Surrogate-model predictions

baddeleyite-type HfO2, pair made of a Cd-on-Hf substitution and Na at an interstitial site by estimated DFT-HSE06 -> pair binding energy (energy released on pairing) for Cd_Hf[0] + Na_i[1+] -> (Cd_Hf-Na_i)[1+] 0.45 eV
alpha-Al2O3, pair made of a Ge-on-Al substitution and a Sc-on-Al substitution by ML-predicted DFT-HSE06 -> pair binding energy (energy released on pairing) for neutral defects 0.17 eV
tetragonal SrTiO3, pair made of an Al-on-Ti substitution and an Y-on-Ti substitution by ML-predicted DFT-HSE06 -> pair binding energy (energy released on pairing) for Fermi level at the host's own trapped hole's level 0.29 eV
2H-MoS2 [P63/mmc], Cl on S's site next to Si on S's site by surrogate DFT-HSE06 -> pair binding energy (energy released on pairing) for Cl_S[0] + Si_S[1-] -> (Cl_S-Si_S)[1-] 0.7 eV
AlAs, pair made of a Be-on-Al substitution and Li at an interstitial site by ML-estimated DFT-HSE06 -> pair binding energy (energy released on pairing) for Be_Al[1-] + Li_i[1+] -> (Be_Al-Li_i)[0] 0.52 eV
GaAs, pair made of an As antisite on the Ga site and Li at an interstitial site by ML-predicted DFT-HSE06 -> pair binding energy (energy released on pairing) for As_Ga[1+] + Li_i[1+] -> (As_Ga-Li_i)[2+] -0.3 eV
2H-WSe2, pair made of a Si-on-Se substitution and Ni at an interstitial site by ML-predicted DFT-HSE06 -> pair binding energy (energy released on pairing) for neutral defects 1.29 eV
Si, pair made of C at an interstitial site and Ni at an interstitial site by ML-predicted DFT-HSE06 -> pair binding energy (energy released on pairing) for C_i[1+] + Ni_i[0] -> (C_i-Ni_i)[1+] 0.73 eV
GaN, pair made of a Mn-on-Ga substitution and an Y-on-Ga substitution by ML-DFT-HSE06 -> pair binding energy (energy released on pairing) for Mn_Ga[0] + Y_Ga[0] -> (Mn_Ga-Y_Ga)[0] 0.24 eV
Ge, pair made of substitutional N and substitutional P by estimated DFT-HSE06 -> pair binding energy (energy released on pairing) for N_Ge[1-] + P_Ge[1+] -> (N_Ge-P_Ge)[0] 1.1 eV
AlN, pair made of a B-on-Al substitution and a P-on-Al substitution by surrogate DFT-HSE06 -> pair binding energy (energy released on pairing) for B_Al[0] + P_Al[0] -> (B_Al-P_Al)[0] 0.72 eV
rutile SnO2 [P42/mnm], Ca on Sn's site next to Zr on Sn's site by ML-estimated DFT-HSE06 -> pair binding energy (energy released on pairing) for Ca_Sn[1-] + Zr_Sn[0] -> (Ca_Sn-Zr_Sn)[1-] 0.5 eV
4H-SiC, pair made of Li at an interstitial site and N at an interstitial site by ML-estimated DFT-HSE06 -> pair binding energy (energy released on pairing) for neutral defects 3.03 eV
β-Ga2O3, pair made of a Br-on-O substitution and a native Ga interstitial by estimated DFT-HSE06 -> pair binding energy (energy released on pairing) for neutral defects -0.32 eV
InP, pair made of a C-on-P substitution and O at an interstitial site by ML-predicted DFT-HSE06 -> pair binding energy (energy released on pairing) for Fermi energy at the valence band edge 0.73 eV
2H-WS2 [P63/mmc], Sr on W's site next to interstitial H by ML-DFT-HSE06 -> pair binding energy (energy released on pairing) for Fermi energy at mid-gap 1.64 eV
ceria (CeO2) [Fm-3m, #225], pair made of a Ga-on-Ce substitution and a Sn-on-Ce substitution by ML-predicted DFT-HSE06 -> pair binding energy (energy released on pairing) for neutral defects 0.41 eV
fluorite CaF2, pair made of a W-on-Ca substitution and Na at an interstitial site by ML-estimated DFT-HSE06 -> pair binding energy (energy released on pairing) for W_Ca[2+] + Na_i[1+] -> (W_Ca-Na_i)[3+] -0.65 eV
tetragonal SnO, pair made of a W-on-Sn substitution and Co at an interstitial site by surrogate DFT-HSE06 -> pair binding energy (energy released on pairing) for W_Sn[0] + Co_i[1+] -> (W_Sn-Co_i)[1+] 0.34 eV
GaP, pair made of a C-on-Ga substitution and F at an interstitial site by ML-estimated DFT-HSE06 -> pair binding energy (energy released on pairing) for C_Ga[1+] + F_i[1-] -> (C_Ga-F_i)[0] 0.99 eV
h-BN [P63/mmc, #194], pair made of a B antisite on the N site and a Cl-on-N substitution by ML-estimated DFT-HSE06 -> pair binding energy (energy released on pairing) for neutral defects 3.56 eV
HfSiO4 [I41/amd, #141], pair made of a Sr-on-Hf substitution and a Zn-on-Si substitution by ML-estimated DFT-HSE06 -> pair binding energy (energy released on pairing) for Sr_Hf[0] + Zn_Si[1+] -> (Sr_Hf-Zn_Si)[1+] 0.74 eV
ZnTe, pair made of a P-on-Te substitution and F at an interstitial site by ML-DFT-HSE06 -> pair binding energy (energy released on pairing) for Fermi energy at mid-gap -0.25 eV
zinc-blende ZnS [F-43m], B on Zn's site next to K on Zn's site by estimated DFT-HSE06 -> pair binding energy (energy released on pairing) for Fermi energy at the conduction band edge 0.54 eV